Estimated by a model fitted to DFT

{"formula": "rutile GeO2", "case": "Sr on Ge's site next to interstitial N", "xc": "estimated HSE06", "remark": "shallow levels aren't counted", "E(+3/+2) − E_VBM [eV]": 0.17}
{"formula": "wurtzite BeO", "sg": "P63mc", "case": "substitutional Zn on the Be sublattice beside substitutional Y on the Be sublattice", "xc": "surrogate HSE06", "remark": "shallow levels aren't counted", "+1/-1 level, VBM-referenced [eV]": 7.46}
{"formula": "zinc-blende GaP", "case": "As replacing a P atom next to Zr at a Ga site", "xc": "surrogate HSE06", "remark": "shallow levels aren't counted", "transition level for +1/0 relative to the VBM [eV]": 1.77}
{"formula": "4H-SiC", "case": "Ta on C's site next to interstitial Mn", "xc": "estimated HSE06", "remark": "shallow levels aren't counted", "+2/+1 level, VBM-referenced [eV]": 1.66}